Machine-learning estimates for materials that may not exist (not calculations):

FeNi3Pd [P-1] / ML-r²SCAN / bare plasma frequency ω_pl 5.41 eV
amorphous Ge29Sb8Te63 / ML-r2SCAN+D3 (remark: a learned potential made the glass) / form. energy 0.04 eV/atom